Surrogate-model predictions for known or invented materials (not first-principles results)

Q: What does ML-r2SCAN give for monoclinic ErMoO$_4$F [P2$_1$/c]?
A: The E(VB) − E(VB−1) in the spin channel of the valence-band maximum is 0.00 eV.

Q: What does ML-r2SCAN+U+rVV10 give for triclinic C$_2$H$_{18}$NiAs$_2$O$_{12}$S$_2$ [P$\bar{1}$]?
A: The E(VB) − E(VB−1) in the spin channel of the valence-band maximum is 0.07 eV.

Q: What does ML-r2SCAN give for orthorhombic TlAgNpS$_3$ [Cmcm]?
A: The E(VB) − E(VB−1) in the spin channel of the valence-band maximum is 0.03 eV.

Q: What does ML-r2SCAN+U give for trigonal KMgNiRuO$_6$ [P312]?
A: The E(VB) − E(VB−1) in the spin channel of the valence-band maximum is 0.04 eV.

Task: estimate the ML-r2SCAN+U result for Mg28Cd2GaNi2BiO35 [P-1].
Answer: E(VB) − E(VB−1) in the spin channel of the valence-band maximum 0.66 eV

Q: What does ML-r2SCAN+U give for monoclinic Ca$_2$Cr$_2$Ga$_3$MoO$_{12}$ [P2$_1$/m]?
A: The E(VB) − E(VB−1) in the spin channel of the valence-band maximum is 0.02 eV.

Q: What does ML-r2SCAN give for monoclinic VCuNiPO$_7$ [Cc]?
A: The E(VB) − E(VB−1) in the spin channel of the valence-band maximum is 0.01 eV.

Q: What does ML-r2SCAN+U give for monoclinic RhCrO$_3$ [C2/c]?
A: The E(VB) − E(VB−1) in the spin channel of the valence-band maximum is 0.03 eV.

Task: estimate the ML-r2SCAN+U result for triclinic MgMn$_4$CoCu$_6$O$_{12}$ [P1].
Answer: E(VB) − E(VB−1) in the spin channel of the valence-band maximum 0.03 eV

Q: What does ML-r2SCAN give for Ce3CuSnS7 [P2/c]?
A: The E(VB) − E(VB−1) in the spin channel of the valence-band maximum is 0.00 eV.

Task: estimate the ML-r2SCAN+U result for cubic K$_7$Co$_4$F$_{15}$ [P$\bar{4}$3m].
Answer: E(VB) − E(VB−1) in the spin channel of the valence-band maximum 0.00 eV

Task: estimate the ML-r2SCAN+U result for Sc2MoO4 [Fd-3m].
Answer: E(VB) − E(VB−1) in the spin channel of the valence-band maximum 0.01 eV

Task: estimate the ML-r2SCAN+U result for orthorhombic SrCaMn$_2$O$_6$ [Pmc2$_1$].
Answer: E(VB) − E(VB−1) in the spin channel of the valence-band maximum 0.00 eV

Q: What does ML-r2SCAN+U give for orthorhombic BaV$_2$O$_5$ [Pmmn]?
A: The E(VB) − E(VB−1) in the spin channel of the valence-band maximum is 0.00 eV.

Q: What does ML-r2SCAN give for monoclinic BaKCrSe$_3$ [P2$_1$/m]?
A: The E(VB) − E(VB−1) in the spin channel of the valence-band maximum is 0.07 eV.

Q: What does ML-r2SCAN+U+rVV10 give for rhombohedral Rb$_3$CrBr$_6$ [R$\bar{3}$c]?
A: The E(VB) − E(VB−1) in the spin channel of the valence-band maximum is 0.00 eV.

Task: estimate the ML-r2SCAN+U result for monoclinic MgMn$_3$SrO$_8$ [Cm].
Answer: E(VB) − E(VB−1) in the spin channel of the valence-band maximum 0.09 eV

Task: estimate the ML-r2SCAN result for monoclinic Np(SO$_4$)F [P2$_1$/c].
Answer: E(VB) − E(VB−1) in the spin channel of the valence-band maximum 0.00 eV

Q: What does ML-r2SCAN+U give for CuCoVO4 [Cmcm]?
A: The E(VB) − E(VB−1) in the spin channel of the valence-band maximum is 0.01 eV.

Task: estimate the ML-r2SCAN+U+rVV10 result for tetragonal CdFeH$_2$O$_2$F$_2$ [P4bm].
Answer: E(VB) − E(VB−1) in the spin channel of the valence-band maximum 0.32 eV

Q: What does ML-r2SCAN give for triclinic Ba$_6$CrFeNi$_4$O$_{18}$ [P$\bar{1}$]?
A: The E(VB) − E(VB−1) in the spin channel of the valence-band maximum is 0.01 eV.

Task: estimate the ML-r2SCAN+U result for monoclinic Rb$_{14}$Fe$_4$O$_{13}$ [P2$_1$/c].
Answer: E(VB) − E(VB−1) in the spin channel of the valence-band maximum 0.00 eV

Q: What does ML-r2SCAN+U give for Li3MnNbO6 [C2]?
A: The E(VB) − E(VB−1) in the spin channel of the valence-band maximum is 0.05 eV.

Task: estimate the ML-r2SCAN+U result for cubic BeFe$_2$O$_4$ [Fd$\bar{3}$m].
Answer: E(VB) − E(VB−1) in the spin channel of the valence-band maximum 0.00 eV